crystal & symmetry & system & theory & result \\
\hline
CdCa$_{3}$Te$_{4}$ & P$\bar{4}$3m, No. 215 & neutral tellurium vacancy & ML-HSE & change of the net moment by a vacancy 0.007 μB \\
Cr$_{2}$LiTe$_{4}$ & Fd$\bar{3}$m, No. 227 & - & ML-r²SCAN & reflectance (450 nm) 34.9 % \\